Surrogate-model predictions

Mg on Ti's site next to interstitial Li in anatase TiO2 (I41/amd) was studied in ML-predicted HSE06 (remark: shallow levels aren't counted), where its (+2/+1) charge transition level above the VBM equals 0.7 eV.
The Re_W-Si_W associate in 2H-WS2 was studied in estimated HSE06, where its E_bind (positive means attraction) for (Re_W-Si_W)[0] formed from Re_W[+1] + Si_W[−1] equals 0.46 eV.
Within ML-estimated HSE06, the Nb_Hf-Cu_i associate in monoclinic HfO2 (P2_1/c) is found to have an E_bind (positive means attraction) for (Nb_Hf-Cu_i)[0] formed from Nb_Hf[−1] + Cu_i[+1] of 0.75 eV.
Within estimated HSE06, the Ca_Mo-W_Mo associate in molybdenite (MoS2) (P6_3/mmc) is found to have an E_bind (positive means attraction) for (Ca_Mo-W_Mo)[0] formed from Ca_Mo[0] + W_Mo[0] of 0.1 eV.
Within ML-estimated r²SCAN, Mo interstitial migration in bixbyite In2O3 (net charge +4) is found to have a migration barrier of 1.69 eV.
Ag interstitial migration in diamond-cubic C (singly positive) was studied in ML-estimated r²SCAN, where its migration barrier equals 2.38 eV.
Within estimated r²SCAN, Au interstitial migration in zinc-blende InP (singly positive) is found to have a migration barrier of 0.67 eV.
Within estimated r²SCAN, In interstitial migration in cuprite Cu2O (singly positive) is found to have a migration barrier of 0.4 eV.